Predictions of a model fitted to DFT for known or invented materials

Within ML-HSE06, Hf$_{2}$Sb$_{2}$H [P$\bar{4}$m2, no. 115] is found to have a predicted energy band gap of 0.00 eV.
Within ML-HSE06, Cd$_{2}$FeI$_{6}$ [P$\bar{3}$1m, no. 162] is found to have a predicted energy band gap of 2.92 eV.
Ag$_{3}$BiSe$_{3}$ [R3c, no. 161] was studied in ML-HSE06, where its predicted energy band gap equals 1.20 eV.
Within ML-HSE06, K3AuBr2 [I4/mmm] is found to have a predicted energy band gap of 3.64 eV.
K3RbMo2S8 [Pnma] was studied in ML-HSE06, where its predicted energy band gap equals 2.27 eV.
TlCo$_{2}$Sb$_{2}$ [R32, no. 155] was studied in ML-HSE06, where its predicted energy band gap equals 0.00 eV.
Cu$_{4}$Sc$_{3}$GaO$_{8}$ [P6$_{3}$/mmc, no. 194] was studied in ML-HSEsol, where its predicted energy band gap equals 3.17 eV.
Within ML-HSE06, Cu$_{8}$HfSi$_{3}$S$_{12}$ [P1, no. 1] is found to have a predicted energy band gap of 2.47 eV.
AgScSi2O6 [C2/c] was studied in ML-G0W0 with spin-orbit coupling, where its predicted energy band gap equals 5.68 eV.
Within ML-HSE06, SnSbP2Cl [Pnma] is found to have a predicted energy band gap of 1.17 eV.
Within ML-HSE06+D3, Ag$_{2}$SiS$_{2}$Se [Cmc2$_{1}$, no. 36] is found to have a predicted energy band gap of 2.21 eV.
KTlCu$_{6}$S$_{4}$ [C2/m, no. 12] was studied in ML-HSE06, where its predicted energy band gap equals 1.01 eV.